Estimates, from a fitted model

Columns: ML-estimated thermal conductivity [W/(m K)]; ML-estimated shear modulus [GPa]; ML-estimated bulk modulus [GPa]; ML-estimated atomic volume Ω [Å³]
GePbSe2 (space group Pnma, orthorhombic), 0.69, 15.2, 38, 25.9
CuAuS2, 2.34, 19.5, 53, 18.50
AlSi7, 18.3, 51, 90, 19.85
Cd0.53Mn0.47Te, 1.81, 12.5, 37, 32.3
CoSi3P4, 11.0, 71, 110, 16.48
LiY0.29Lu0.71F4, 3.86, 35.7, 90, 11.69
NiGeAs, 18.8, 59, 120, 15.45
SrAg2SnSe4, 0.494, 14.3, 37, 26.5
BI, 5.3, 12.1, 18, 27.4
Na0.912H0.228Mg1.83Al4.74Si1.23O12, 3.31, 60, 120, 11.11
Fe(HSe)3, 1.68, 10.6, 19, 16.90
Cd0.84Sr0.16F2 (space group Fm-3m, cubic), 1.67, 30.2, 90, 13.53
AlInO3, 13.7, 100, 210, 10.66
Pr2Sc2V2PbO12, 1.71, 43.4, 110, 13.79
Ir0.46Sn0.54O2, 25.1, 92, 240, 11.40
Ba0.06Sr0.94TiO3, 7.5, 106, 170, 11.97
BaW3O10, 2.06, 42.2, 74, 13.46
RbBiTe2, 0.68, 15.4, 28, 38.0
Zn0.94Mg0.06Se, 6.8, 27.3, 63, 22.9
Mg0.87Al0.13B2, 88, 114, 140, 9.66
Sc3TiBi3O11, 1.33, 51, 110, 13.14
BaH2I2, 1.22, 7.9, 17, 29.1
BaCr2S4, 1.80, 34.4, 67, 20.7
CdP2HF13, 1.18, 9.9, 17, 12.99